# ML estimates for known or invented materials (not first-principles results)

[ML-DFT-r2SCAN] Cu2IrLa2O2Se in P4mm: zero point energy = 34 meV/atom
[ML-DFT-r2SCAN] CrCu2O5 in C2/c: zero point energy = 70 meV/atom
[ML-r2SCAN+rVV10] Ca7MgTe8 in F-43m: zero point energy = 24 meV/atom
[ML-DFT-r2SCAN] Li2BeSiO4 (lithium beryllium silicate) in P2_1/c: zero point energy = 98 meV/atom
[ML-DFT-r2SCAN] K2CdSiSe2S2 in C2: zero point energy = 33 meV/atom
[ML-r2SCAN+rVV10] Ba2CdTe3 in Pnma: zero point energy = 16 meV/atom
[ML-DFT-r2SCAN] O4SiTb2Te in P4/mbm: zero point energy = 66 meV/atom
[ML-DFT-r2SCAN] IrSe2F in C2/m: zero point energy = 38 meV/atom
[ML-r2SCAN+rVV10] Sr4GeP4 in P42/nmc: zero point energy = 31 meV/atom
[ML-DFT-r2SCAN] Ca2SnO4 in Fddd: zero point energy = 60 meV/atom
[ML-DFT-r2SCAN] F3Na3O3W in R3: zero point energy = 57 meV/atom
[ML-DFT-r2SCAN] O8P2SnZr in C2/m: zero point energy = 86 meV/atom
[ML-r2SCAN+rVV10] F4INb2 in Im-3m: zero point energy = 46 meV/atom
[ML-DFT-r2SCAN] Na3NiSn3Te5O23 in P321: zero point energy = 70 meV/atom
[ML-r2SCAN+rVV10] ordered Ba0.75Ca0.25S in Cmmm: zero point energy = 27 meV/atom
[ML-DFT-r2SCAN] ScP3O9 (scandium metaphosphate) in Cc: zero point energy = 100 meV/atom
[ML-DFT-r2SCAN] LiMgBO3 (lithium magnesium borate) in Ima2: zero point energy = 98 meV/atom
[ML-DFT-r2SCAN] Hf2N13Si3Ti14 in Cmmm: zero point energy = 69 meV/atom
[ML-DFT-r2SCAN] Al4Ca3Ir4 in I-43m: zero point energy = 35 meV/atom
[ML-r2SCAN+rVV10] AgS6Se2Y in P-31c: zero point energy = 34 meV/atom
[ML-DFT-r2SCAN] RbMgRhF6 in P-31c: zero point energy = 52 meV/atom
[ML-r2SCAN+rVV10] SOF2 (thionyl fluoride) in P2_1: zero point energy = 72 meV/atom
[ML-r2SCAN+rVV10] AgSSeY in P2_1: zero point energy = 27 meV/atom
[ML-r2SCAN+U] MgV2Ti2O10 in P-1: zero point energy = 76 meV/atom